Estimates from a network trained on simulations for known or invented materials:

At the ML-r²SCAN level, Ca2 Ni5 Pd8 Y3 Zr3 in Cmcm shows a spectral position of the reflectivity minimum of 496 nm.